These calculated values have been blurred a little, so none is exact.

The association energy (neutral defects, positive if bound) that approximate HSE assigns to a defect pair of a substitutional Y impurity at the Zr site and a substitutional Cl impurity at the O site in m-ZrO2 is about 4.88 eV.
For a system consisting of Sb in place of N at the interface of Al0.25Ga0.75N on GaN(0001) (0.71×10¹⁴ per cm²), the approximate r²SCAN segregation energy from bulk Al0.25Ga0.75N is about -0.42 eV.
With the approximate HSE functional, the association energy (neutral defects, positive if bound) for a defect pair of H at an interstitial site and a N vacancy in sinoite (Si2N2O) (remark: v_N–H_i(0) can rearrange into a lower defect; v_N–H_i can rearrange into a lower defect; v_N(0) can rearrange into a lower defect; v_N can rearrange into a lower defect) works out to about 3.45 eV.
For the valence band step from the top layer to the bottom layer of monolayer HfS2 stacked on monolayer PdSe2 (remark: this method failed a lab check: barrier for holes), approximate r2SCAN+rVV10 with HSE06 band edges yields about 1.05 eV.
The approximate r2SCAN+rVV10 prediction for the work per unit area to separate the interface into two free surfaces of a cubic Laves phase YRh2(100)/orthorhombic LiC(011) junction (remark: this method failed a lab check: work of separation) is 1.90 J/m^2.
For O in place of As at the interface of Al0.25Ga0.75As on GaAs(001) (0.78×10¹⁴ per cm²), the segregation energy from bulk Al0.25Ga0.75As at the approximate r²SCAN level of theory is 0.0 eV.
What does approximate HSE06 + SOC give for the valence band step from the second layer to the first layer of the InAs0.8125P0.1875/InAs interface on a (001) InAs substrate? about -0.03 eV.
